- (0001) scandium oxysulphide surface (space group P63/mmc), from the bulk band edges: ML-HSE06 ionization energy 5.95 eV
- (100) C13H18N4O2S surface (space group P-1), from the bulk band edges: ML-r2SCAN+rVV10 ionization energy 5.25 eV
- ScInN2 (space group Pmc21), (012) surface, from the bulk band edges: ML-HSE06 ionization energy 5.14 eV
- (011) Lu2CdSe4 surface (space group Imma), from the bulk band edges: ML-r2SCAN+rVV10 ionization energy 5.25 eV